| compound | method | remark | result |
|---|---|---|---|
| a-Si$_{0.7}$Nb$_{0.3}$O$_{1.84}$N$_{0.2}$ deposited on 4H-SiC | ML-r²SCAN with hybrid band edges | a learned potential made the glass; this method failed a lab check | conduction band discontinuity ΔE$_{c}$ (positive if higher in Si$_{0.7}$Nb$_{0.3}$O$_{1.84}$N$_{0.2}$) 0.9 eV |
| amorphous Sc0.9Er0.1O0.91N0.39 on GaN | ML-r²SCAN with hybrid band edges | a learned potential made the glass; this method failed a lab check; 4f levels left out | conduction band discontinuity ΔE$_{c}$ (positive if higher in Sc$_{0.9}$Er$_{0.1}$O$_{0.91}$N$_{0.39}$) 1.0 eV |